compound, theory, remark, formation energy per atom [eV per atom]
a-Si0.84Sc0.16O1.92, ML-r²SCAN, a learned potential made the glass, -3.01